Machine-learning estimates, not calculations

β-Mo2N (100) on a L10 NbIr (110) substrate | ML-estimated r2SCAN+rVV10 | work of separation 4.6 J/m²
Fm-3m HoTe(100) on Fm-3m ScS(100) | ML-estimated r2SCAN+rVV10 | work of separation 0.59 J/m²
orthorhombic Pd2B (101) on a cubic Ba2MgWO6 (111) substrate | ML-estimated r2SCAN+rVV10 (remark: this method failed a lab check: work of separation) | work of separation 1.27 J/m²
P63/mmc Ti2AlN(0001) on F-43m AlAs(111)A | ML-estimated r2SCAN+rVV10 (remark: this method failed a lab check: work of separation) | work of separation 2.95 J/m²
Ti(0001) on B-ended ZrB2(0001) (aluminium diboride structure) | ML-estimated r2SCAN+rVV10 (remark: this method has passed no lab check, and failed one on pairs that react) | work of separation 7.07 J/m²
tetragonal Pt3Ge (112) on a rhombohedral Sb (0001) substrate | ML-estimated r2SCAN+rVV10 | work of separation 1.59 J/m²
Re (0001)/SrO (001) | ML-estimated r2SCAN+rVV10 (remark: this method failed a lab check: a work of adhesion's change between two substrates) | work of separation 1.01 J/m²
tetragonal PbTiO3 (100) on a trigonal MgI2 (01-11) substrate | ML-estimated r2SCAN+rVV10 | work of separation 0.72 J/m²
bcc K (100) on a tetragonal Hf2Si (101) substrate | ML-estimated r2SCAN+rVV10 | work of separation 0.76 J/m²
cubic ZnGa2O4 (110) on an orthorhombic SrSnO3 (001) substrate | ML-estimated r2SCAN+rVV10 | work of separation 2.72 J/m²
orthorhombic YSi (010) on a monoclinic HfO2 (10-1) substrate | ML-estimated r2SCAN+rVV10 (remark: this method failed a lab check: work of separation) | work of separation 1.32 J/m²
Fm-3m Al(100) on C2/m TaAs2(10-1) | ML-estimated r2SCAN+rVV10 | work of separation 1.47 J/m²
fcc Ag (111) on an orthorhombic Cs2S3 (010) substrate | ML-estimated r2SCAN+rVV10 (remark: this method failed a lab check: work of separation) | work of separation 0.38 J/m²
tetragonal ZrSiS (001) on a cubic V3Sb (110) substrate | ML-estimated r2SCAN+rVV10 | work of separation 2.67 J/m²
I4/mcm SrS2(112) on Pm-3m BaZrO3(100) | ML-estimated r2SCAN+rVV10 | work of separation 1.06 J/m²
cubic ScPd3 (111) on a cubic ZrRh3 (100) substrate | ML-estimated r2SCAN+rVV10 | work of separation 3.76 J/m²